# Properties predicted by machine learning

[ML-DFT-r2SCAN] amorphous Si31Mg30Ta22Al17 oxynitride with 40% N (remark: a learned potential made the glass): energy of formation (E_form) = -2.17 eV per atom
[ML-r2SCAN+D3] amorphous Ga₃₂Si₁₄Te₄₈S₆ (remark: a learned potential made the glass): energy of formation (E_form) = -0.24 eV per atom
[ML-DFT-r2SCAN] amorphous Al₀.₅₈Si₀.₄₂O₀.₈₅₅N₀.₅₇ (remark: a learned potential made the glass): energy of formation (E_form) = -2.22 eV per atom
[ML-r2SCAN+D3] amorphous Ga₆As₁₄Te₈₀ (remark: a learned potential made the glass): energy of formation (E_form) = 0.07 eV per atom
[ML-r2SCAN+D3] amorphous Sb₄₅Se₁₉S₃₆ (remark: a learned potential made the glass): energy of formation (E_form) = -0.17 eV per atom
[ML-DFT-r2SCAN] amorphous Si46As28Sr26 oxide (remark: a learned potential made the glass): energy of formation (E_form) = -2.76 eV per atom
[ML-r2SCAN+D3] amorphous Sb₁₄Te₈₆ (remark: a learned potential made the glass): energy of formation (E_form) = 0.07 eV per atom
[ML-DFT-r2SCAN] amorphous (Al₂O₃)₀.₃₉(Sc₂O₃)₀.₃₅(Ta₂O₅)₀.₂₆ (remark: a learned potential made the glass): energy of formation (E_form) = -3.23 eV per atom
[ML-DFT-r2SCAN] amorphous Si₀.₆₃Y₀.₃₇O₀.₉₀₇N₀.₆₀₅ (remark: a learned potential made the glass): energy of formation (E_form) = -2.46 eV per atom
[ML-r2SCAN+D3] amorphous Ge₃₂Si₁₂Te₂₈Se₂₈ (remark: a learned potential made the glass): energy of formation (E_form) = -0.08 eV per atom
[ML-DFT-r2SCAN] amorphous (SiO₂)₀.₈₈₉(Y₂O₃)₀.₀₅₈(MgO)₀.₀₅₃ (remark: a learned potential made the glass): energy of formation (E_form) = -3.00 eV per atom
[ML-DFT-r2SCAN] amorphous Si₀.₆Y₀.₄O₁.₁₅₈N₀.₄₂₈ (remark: a learned potential made the glass): energy of formation (E_form) = -2.73 eV per atom